Estimated by a model fitted to DFT

Within surrogate HSE06, Sc(i) with charge +3 in ZrO2 (tetragonal) is found to have a migration barrier of 2.35 eV.

Chlorine migration by the vacancy mechanism in Y2O3 (Ia-3) (bixbyite, on O's site, paired with a vacancy of O, charge +3) was studied in ML-HSE06, where its migration energy equals 1.67 eV.

The interstitial Ar atom [0] in wurtzite AlN was studied in surrogate r2SCAN, where its migration barrier equals 1.07 eV.

Within ML-HSE06, the -1 state of the F interstitial in bixbyite Sc2O3 is found to have a migration barrier of 1.63 eV.

P on the O site paired with a O vacancy carrying total charge -1 in hafnon, HfSiO4 was studied in ML-predicted HSE06, where its energy barrier for diffusion (excluding formation) equals 4.1 eV.

Tellurium migration by the vacancy mechanism in HfO2 (P21/c) (monoclinic, on O's site, paired with a vacancy of O, charge 0) was studied in ML-predicted r2SCAN, where its hopping barrier for long-range diffusion equals 3.32 eV.

Diffusing C interstitials, q = -2 in In2O3 (Ia-3) (bixbyite) was studied in ML-estimated r2SCAN, where its migration barrier equals 1.94 eV.

As in interstitial configuration with charge +1 in CaF2 (fluorite-type) was studied in ML-predicted r2SCAN, where its migration barrier equals 0.97 eV.